## Ni2Ga4Mg3 [I4/m]
ML-r²SCAN results
elastic stiffness constant C33: 138 GPa

## ZnIn2O2S2 [C2]
ML-r2SCAN+rVV10 results
elastic stiffness constant C33: 95 GPa

## Y2Tb3Ni2N3 [I4/mmm]
ML-r²SCAN results
elastic stiffness constant C33: 239 GPa

## ZnIn2Pt2PdTi3 [Amm2]
ML-r²SCAN results
elastic stiffness constant C33: 234 GPa